Properties predicted by machine learning for possibly hypothetical materials (not calculations):

When the (11-21) surface of YFe6Si6 [P6/mmm] is calculated with ML-r2SCAN, the electron work function is 4.14 eV. We ran ML-r²SCAN+rVV10 on the (011) surface of Sc₂PdTe [#57] and found that its electron work function is 3.55 eV. We ran ML-r2SCAN on the (211) surface of Zr₃V₂Ni₈Pd₇ [#223] and found that its electron work function is 4.28 eV. We ran ML-r2SCAN on the (001) surface of Ho₂Ni₃B₆ [#65] and found that its electron work function is 3.12 eV. When the (110) surface of Gd₂Re₃Si₅ [#128] is calculated with ML-r2SCAN, the electron work function is 3.70 eV. We ran ML-r2SCAN on the (100) surface of Mg2Bi2In [P4/mbm] and found that its electron work function is 4.14 eV. We ran ML-r²SCAN+rVV10 on the (001) surface of Y₆RhGd₂ [#62] and found that its electron work function is 3.14 eV. We ran ML-r2SCAN on the (011) surface of MnSb [#62] and found that its electron work function is 4.57 eV.